formula	theory	remark	hole barrier from the first layer into the second [eV]
InAs/GaAs<sub>1−x</sub>Sb<sub>x</sub> (x = 0.8125), strained to GaAs (001)	ML-HSE06 with spin–orbit coupling	this method failed a lab check	-0.60